Surrogate-model predictions

At the surrogate r2SCAN+rVV10 level, MgO(110) with an Al(001) overlayer (remark: this method failed a lab check: a work of adhesion's change between two substrates) shows a separation work of 1.68 J/m^2.
At the surrogate r2SCAN+rVV10 level, Fd-3m ZnFe2O4(110) on F-43m InP(110) shows an ideal work of separation (W_sep) of 1.25 J/m^2.
At the surrogate r2SCAN+rVV10 level, ScVO4(100) with a PtAl(111) overlayer (remark: this method failed a lab check: work of separation) shows an ideal work of separation (W_sep) of 1.15 J/m^2.
At the surrogate r2SCAN+rVV10 level, 4H SiC(0001)A with a MgPSe3(0001) overlayer shows an ideal work of separation (W_sep) of 0.86 J/m^2.
According to surrogate r2SCAN+rVV10, Ga2Te5(100) with a trigonal La2O3(01-11) overlayer has an ideal work of separation (W_sep) of 0.39 J/m^2.
At the surrogate r2SCAN+rVV10 level, PrHg(110) with a HfGe2(001) overlayer shows an ideal work of separation (W_sep) of 1.92 J/m^2.
At the surrogate r2SCAN+rVV10 level, Rh(100) with a Nb6C5(021) overlayer shows an ideal work of separation (W_sep) of 4.2 J/m^2.
At the surrogate r2SCAN+rVV10 level, La2TiO5(100) with a Bi2GeO5(100) overlayer shows an ideal work of separation (W_sep) of 2 J/m^2.
At the surrogate r2SCAN+rVV10 level, Pm-3m TbMg(100) on Pna21 MgGeN2(100) (remark: this method failed a lab check: work of separation) shows an ideal work of separation (W_sep) of 2.79 J/m^2.
At the surrogate r2SCAN+rVV10 level, NiSb2(010) with a NdTe(100) overlayer shows an ideal work of separation (W_sep) of 1.13 J/m^2.
At the surrogate r2SCAN+rVV10 level, P21212 Pd7Se4(100) on Pmc21 AlGaN2(100) [wurtzite (11-20)] (remark: this method failed a lab check: work of separation) shows an ideal work of separation (W_sep) of 1.7 J/m^2.
According to surrogate r2SCAN+rVV10, P4/mmm CoPt(001) on Pbam Ru5Si3(010) has an ideal work of separation (W_sep) of 4.42 J/m^2.
According to surrogate r2SCAN+rVV10, PbTe(100) with a MgCu2(100) overlayer (remark: this method failed a lab check: work of separation) has an ideal work of separation (W_sep) of 1.18 J/m^2.
According to surrogate r2SCAN+rVV10, Nb4AlC3(0001) with a SrHg(100) overlayer has an ideal work of separation (W_sep) of 2.52 J/m^2.
According to surrogate r2SCAN+rVV10, TaSb2(001) with a Ta5Si3(101) overlayer has an ideal work of separation (W_sep) of 4.09 J/m^2.
According to surrogate r2SCAN+rVV10, P63/mmc Sr(10-10) on Fm-3m ScS(100) has an ideal work of separation (W_sep) of 0.86 J/m^2.